Machine-learning estimates, not calculations

Crystal; Space group; Case; Method; Remark; Result
4H-SiC; -; vacancy of C next to interstitial Cl; ML-predicted HSE06; shallow levels aren't counted; +3/+2 ionization level above the VBM 0.55 eV
monoclinic ZrO2; -; nearest-neighbor pair of the oxygen vacancy and gallium substituting for oxygen; ML-predicted HSE06; -; charge-neutral pair binding energy 2.68 eV
monoclinic HfO2; P21/c; nearest-neighbor pair of an extra, interstitial H atom and As at a Hf site; surrogate HSE06; shallow levels aren't counted; location of ε(0/-2) above the valence band edge 4.17 eV
θ-Al2O3; -; nearest-neighbor pair of phosphorus replacing an aluminum atom and nitrogen on the oxygen site; estimated HSE06; -; binding energy (Fermi level at the valence band's top) -1.87 eV